Estimates, from a fitted model

Columns: ML-estimated bandgap [eV]; ML-estimated hardness [HV]; ML-estimated ε_0; ML-estimated volume per atom [Å³]; ML-estimated melting point [kelvin]
KGdZnTe3 is 1.98, 140, 13.2, 33, 1302
SiTe2S6 is 1.98, 140, 12.8, 26, 628
LuWBrO4 (space group P-1) is 3.48, 400, 9.8, 17.3, 1553
CsCdI3 (cesium cadmium triiodide) is 3.25, 58, 8.6, 42, 709
AlP0.96Sb0.04 (space group F-43m) is 2.26, 725, 10.0, 21, 2215
Te1.1WSe0.9 is 0.97, 300, 14.9, 23, 1497
Cu6S5Br2 is 1.37, 130, 10.3, 18.4, 932
Zn3CuSe4O12 is 2.98, 350, 8.9, 13.5, 951
LaNaTe2 is 2.33, 130, 14.1, 34, 1447
Ge2S3Sb2Te2 (space group R-3m) is 0.90, 100, 80, 26, 850
Rb3Nb2PSe11 is 1.54, 120, 10.4, 30, 943
Lu2Se3 (lutetium(III) selenide) is 2.41, 290, 13.8, 27, 2003
Ag5PSe4Cl2 is 2.25, 100, 11.8, 23, 783
Sr2EuSbO6 is 3.19, 900, 18.0, 14.2, 2229
LaInSe0.1O2.9 is 3.55, 648, 23.2, 14.4, 2070
BaS0.96Se0.04F (space group C2/m) is 2.58, 230, 9.4, 23, 1279